Approximate values: calculated results with some random noise added.

Entry for substitutional In on Si site 1 of plane 4, with 4 Si nearest neighbors, in sample 11 of an amorphous Ti0.50Si0.50 contact to Si: approximate r²SCAN (VASP, relaxed) shift of the electron barrier = 0.39 eV.
The energy relative to the main interface site (in place of As, in the interior of In0.5Ga0.5As) for the Sb-on-As or Sb-on-P substitutional defect at the interface of In0.5Ga0.5As on (001) InP (incorporated dose: 1.43x10^14 at/cm2), according to approximate HSE06 hybrid DFT, is about 0.0 eV.
Within approximate r²SCAN (VASP, on a learned potential's structure, coarse mesh), the segregation energy per defect for a Σ27(115) grain boundary in Cu with S at both interstitial site 1 and the loose substitutional site (2-fold supercell) comes to about -1.1 eV.
With exchange and correlation described by approximate PBE0, the transition level above valence band (+2/0) for an Al_{Ga}-Vac_{O} pair in β-Ga2O3 (C2/m, #12) (remark: Al_Ga–v_O(+2) has rearranged away from the named sites) is 2.64 eV.
Turning to a Li_{Ga}-Sn_{Ga} pair in wurtzite GaN (P63mc, #186), the approximate HSE06 hybrid DFT transition level below conduction band (+1/0) amounts to 3.3 eV.
Using approximate r2SCAN meta-GGA, we find that the partition energy (inside Al0.25Ga0.75N less inside GaN) for the Mn-on-Al or Mn-on-Ga substitutional defect at the interface of Al0.25Ga0.75N on (0001) GaN (incorporated dose: 2.85x10^14 at/cm2) is 0.05 eV.
